crystal, space group, functional, elastic shear modulus [GPa]
K₃YB₂O₆, Pnnm, ML-r²SCAN, 27
Fe₂Ra₃C₇, I4/mmm, ML-r²SCAN, 29
Rh₃Cu₂La₂B₄, Fmmm, ML-r²SCAN, 78
K2BaCu(NO2)6, P21212, ML-r²SCAN, 12
Fe₂La, Fd3̄m, ML-PBEsol, 21
Sn₂Sc₅Te₂, Cmce, ML-r²SCAN, 38
Sr₃Ca₃CuPAu, Pca2₁, ML-r²SCAN, 15
Ni₂Ga₆LaBa₇, P4/mmm, ML-r²SCAN, 16